| compound | symmetry | method | ionization potential (IP) [eV] |
|---|---|---|---|
| (120)-oriented orthorhombic AgF$_{12}$Rb$_2$Sc$_3$ surface | Pbam | ML-DFT-r2SCAN | 5.78 |
| (001)-oriented monoclinic Li$_2$Sn$_2$Te$_3$ surface | P2$_1$/c | ML-r²SCAN+rVV10 | 4.49 |